Estimated by a model fitted to DFT

formula & symmetry & case & theory & remark & result \\
\hline
diamond cubic Si & Fd-3m & interstitial N beside a Fe atom at an interstitial site & estimated HSE06 & shallow levels aren't counted & transition level above valence band (+1/0) 0.55 eV \\
α-Al2O3 & R-3c & Be_Al-Y_Al pair & estimated HSE06 & shallow levels aren't counted & thermodynamic charge transition level (+1/0) from the valence band 1.01 eV \\
β-Ga2O3 & - & Fe_Ga-F_i complex & ML-HSE06 & shallow levels aren't counted & 0/-1 thermodynamic level (from VBM) 1.53 eV \\
orthorhombic Si2N2O & - & V_Si-Ni_i complex & ML-HSE06 & shallow levels aren't counted & -2/-3 level relative to the VBM 4.84 eV \\
HfZrO4 & Pc & vacancy on the O sublattice directly beside Fe at a site normally held by Zr, an ordered alloy & surrogate HSE06 & shallow levels aren't counted & -2/-3 ionization level above the VBM 5.14 eV \\